ML-r2SCAN+rVV10 predicts that cobalt scandium telluride (Co$_{13}$Sc$_{15}$Te$_{16}$) (space group R3m) has a static dielectric constant κ of 26.7.
ML-r2SCAN+U and HSE06 gives copper orthoborate (space group C2/m) a static dielectric constant κ of 6.7.
ML-r²SCAN gives Zr$_3$Mn$_2$Nb$_2$V$_6$O$_{29}$ (space group Cm) a static dielectric constant κ of 15.7.
ML-r2SCANh predicts that Hf$_6$Sc$_2$B$_5$N$_{15}$ (space group P2$_1$2$_1$2$_1$) has a static dielectric constant κ of 23.4.
ML-r2SCAN and r2SCAN+rVV10 predicts that GaAsTe (space group Pnma) has a static dielectric constant κ of 13.4.
ML-r²SCAN gives Na$_3$WO$_3$F$_3$ (space group P$\bar{1}$) a static dielectric constant κ of 6.50.
ML-r2SCAN and r2SCAN+rVV10 predicts that lithium tungsten selenide (Li$_2$WSe$_4$) (space group P$\bar{4}$2m) has a static dielectric constant κ of 5.41.
ML-r2SCAN+U+rVV10 and HSE06 gives calcium lanthanum iron oxide (CaLa$_2$FeO$_6$) (space group P$\bar{1}$) a static dielectric constant κ of 24.1.
ML-r2SCAN+U, with HSE06's ε∞ predicts that CaYFeRuO$_6$ (space group Pc) has a static dielectric constant κ of 24.5.
ML-r2SCAN and r2SCAN+rVV10 predicts that Li2S (space group P-3m1) has a static dielectric constant κ of 8.2.
ML-B3LYP gives Pb$_7$TeO$_{13}$ (space group R3m) a static dielectric constant κ of 26.8.
ML-r²SCAN predicts that barium calcium phosphide (BaCa$_2$P$_2$) (space group P$\bar{3}$m1) has a static dielectric constant κ of 14.0.